Estimates from a network trained on simulations.

When trigonal Bi2In2S2SeTe (P312) is calculated with ML-r2SCAN+rVV10, the bulk modulus B0 is 36.6 GPa.
We ran ML-r²SCAN on Co2FeAu (Fm-3m) and found that its mean linear CTE at 300 K is 13.0 ppm/°C.
When orthorhombic Al5As3Se3 (Pmm2) is calculated with ML-HSE06, the enthalpy of formation is -0.77 eV/atom.
When RbKPdTeO5 (P-1) is calculated with ML-r²SCAN, the bulk modulus B0 is 42.5 GPa.
When hexagonal CaMg5N4 (P6_3/mmc) is calculated with ML-r²SCAN, the bulk modulus B0 is 111 GPa.
We ran an ML model of the study of a defect (r2SCAN, against HSE06's band edges) on gold at the copper position (Au_Cu) in monoclinic Cu2Hg2O5Sn (C2/c) (remark: further charges may be stable) and found that its defect formation enthalpy at mid-gap EF under the growth conditions most favourable to the defect is 0.85 eV.
When AlAs/Al0.4375Ga0.5625As on GaSb(001) is calculated with ML-HSE06 with spin–orbit coupling (remark: this method failed a lab check), the conduction-band offset (Al0.4375Ga0.5625As minus AlAs) is -0.11 eV.
When a Zr2Ga contact to ZnS(001) is calculated with ML-r2SCAN with HSE06 band edges (remark: this method failed a lab check), the n-type SBH is 1.01 eV.
We ran ML-r²SCAN on Mg7Ni2Zn2 (Imm2) and found that its predicted band-gap energy is 0.00 eV.
When amorphous Al0.58Si0.42O1.31N0.27 is calculated with ML-r²SCAN (remark: a learned potential made the glass), the form. energy is -2.66 eV/atom.
We ran ML-r²SCAN on libethenite-type zinc hydroxyphosphate (evaluated at temperature T = 300 K) and found that its lattice thermal conductivity without isotope scattering is 2.43 W/mK.
We ran an ML model of a learned potential on amorphous Ge16Sb5S64Te15 and found that its density is 3.20 g/cc.
We ran ML-r2SCAN+U on Al7W7O30 (P-1) and found that its bulk modulus B0 is 216 GPa.
When NbPd3(001) deposited on BaSrTi2O6(110) [perovskite (100)] is calculated with ML-r2SCAN+rVV10 with HSE06 band edges (remark: this method failed a lab check), the n-type SBH is 0.17 eV.
We ran ML-r²SCAN on monoclinic Ge2Ni2Zr (C2/m) and found that its predicted band-gap energy is 0.00 eV.
When Ho4Ag3Au (Cmmm) is calculated with ML-r²SCAN, the enthalpy of formation is -0.48 eV/atom.
We ran ML-r2SCAN with hybrid band edges on amorphous Zr0.8Er0.2O1.9 on Ge (remark: a learned potential made the glass; this method failed a lab check; 4f levels left out) and found that its conduction band offset (CBO, Zr0.8Er0.2O1.9 relative to Ge) is 2.28 eV.
When Au2O3(010) on a GdScO3(100) substrate is calculated with ML-r2SCAN+rVV10 with HSE06 band edges (remark: 4f levels left out), the valence-band offset (Au2O3 minus GdScO3) is 0.65 eV.
When a neutral Se vacancy in CaGa2Se4 (I-4) (Se-rich) is calculated with ML-r2SCAN+rVV10, the E_form is 2.55 eV.
We ran ML-r²SCAN on Sc2ZrIn3 (Cmmm) and found that its bulk modulus B0 is 81 GPa.
We ran ML-DD-r2SCANH with spin-orbit coupling on orthorhombic barium digermanide and found that its predicted band-gap energy is 1.06 eV.
We ran ML-r²SCAN on H22C18Br3N7 (Pbcn) and found that its ε∞ (r2SCAN) is 2.85.
When rhombohedral AuCr3O9W (R32) is calculated with ML-r²SCAN, the bulk modulus B0 is 187 GPa.
We ran ML-DD-RSH-CAM on the silicon vacancy (V_Si) in tetragonal Ag2As4SiZn3 (I4_1/a) (remark: further charges may be stable) and found that its ε(+1/0) − Ev is 0.15 eV.
When an isolated H impurity in face-centered cubic aluminum is calculated with ML-r²SCAN, the enthalpy of solution from the pure element is 0.54 eV.
We ran ML-r2SCAN+U+rVV10 on Cs3Fe2Br7 (I4/mmm) and found that its mh* is 4.7 mₑ.
When amorphous GeO2–ZnO–In2O3 (76.8 mol% GeO2, 17.9 mol% ZnO, 5.3 mol% In2O3) is calculated with ML-r2SCAN+rVV10 (remark: a learned potential made the glass), the energy of formation from the elements is -1.70 eV/atom.
When the (110) face of monoclinic O13Tl8W3 (P2) (from the bulk band edges) is calculated with ML-HSE06, the ionization potential is 5.58 eV.
When Pt3Be on amorphous HfO2 is calculated with ML-r²SCAN (remark: a learned potential made the glass), the unrelaxed Wad is 2.06 J/m2.
When nitrogen at the sulfur position (N_S) in triclinic As2CuPbS5Tl (P-1) is calculated with ML-r2SCAN+rVV10 with HSE06 band edges (remark: further charges may be stable), the ε(0/−1) − Ev is 0.37 eV.
We ran ML-r2SCAN+rVV10 on rhombohedral magnesium cyanamide (MgCN2) (R-3m) and found that its isotope-pure κph at T = 300 K, averaged over directions (BTE, r2SCAN) is 26.9 W/mK.
When orthorhombic Ru8Si11 (Imm2) is calculated with ML-r²SCAN, the bulk resistivity at room temperature is 67 μΩ·cm.